amorphous Hf75Al15Si10 oxynitride with 47% N by ML-r2SCAN with HSE06's shift (remark: a learned potential made the glass; this method failed a lab check) → estimated Tauc band gap 3.52 eV
amorphous Zr33Sr30Hf24Si13 oxynitride with 32% N by ML-r2SCAN with HSE06's shift (remark: a learned potential made the glass; this method failed a lab check) → estimated Tauc band gap 3.65 eV